These calculated values have been blurred a little, so none is exact.

For the valence band lineup (GeTe measured from Ta3N5) of the rhombohedral GeTe(11-20)/orthorhombic Ta3N5(001) interface, approximate r2SCAN+rVV10 with HSE06 band edges yields about 2.3 eV.
This section concerns the Ge/Si(001) heterojunction with Bi on an interfacial Ge or Si site (1.69×10¹⁴/cm²), whose E(Si site, 3rd atomic layer of Si) − E(main interface site) in approximate HSE06 is about 0.0 eV.
[approximate r2SCAN+rVV10 with HSE06 band edges] The conduction band lineup (In2Se3-oct measured from GeH) for monolayer In2Se3-oct stacked on monolayer GeH (remark: unreliable, as it has next to no gap) is -1.33 eV.
With approximate r2SCAN+rVV10 with HSE06 band edges, the valence band lineup (LaVO4 measured from Bi2Te3) for P21/c LaVO4(001) on R-3m Bi2Te3(0001) is -3.12 eV.
Question: For monolayer CdCl2 stacked on monolayer SnS (remark: this method failed a lab check: barrier for holes), what is the valence band lineup (SnS measured from CdCl2) in approximate r2SCAN+rVV10 with HSE06 band edges? Answer: 3.44 eV.
What does approximate HSE06 give for the segregation energy relative to bulk silicon of substitutional Sb on Ge or Si sites at the Si0.5Ge0.5/Si(001) interface (1.69×10¹⁴/cm²) (remark: the alloy is an ordered stand-in)? about 0.09 eV.
Checked the approximate HSE06 E_CBM - E(-/3-) for the complex formed by an O atom occupying an As lattice site and a B atom occupying a Ga lattice site in zinc-blende GaAs (remark: B_Ga–O_As(-3) has rearranged away from the named sites) and got 0.06 eV.
For monolayer BiOCl stacked on monolayer SnS2, approximate r2SCAN+rVV10 with HSE06 band edges gives the conduction band lineup (BiOCl measured from SnS2) as 0.2 eV.
The entry for vacancy-mediated Ta diffusion on the Ag sublattice in fcc Ag (remark: The lowest form has the vacancy as far from the guest as the definition allows, so they may repel, and be kept together only by the definition) records the approximate r2SCAN formation energy of a vacancy as 0.94 eV.
For the vacancy–solute binding energy (positive values indicate attraction) of vacancy-mediated Ge diffusion on the Ta sublattice in bcc Ta, approximate r2SCAN yields about 0.40 eV.
The table lists the approximate r2SCAN E_bind (energy cost of separating the pair) for Nb(Hf)^- + N(i)^3- → (Nb(Hf)-N(i))^4- for the complex formed by an interstitial N atom and a Nb atom occupying a Hf lattice site in monoclinic HfO2 (remark: Nb_Hf–N_i can rearrange into a lower defect; N_i(-3) can rearrange into a lower defect; the host may rearrange around N_i(-3); N_i can rearrange into a lower defect) as about -0.03 eV.
The approximate HSE06 value of the E_bind (energy cost of separating the pair) for neutral pair from neutral constituents for the complex formed by an interstitial O atom and a C atom occupying a N lattice site in beta-Si3N4 is about 1.6 eV.
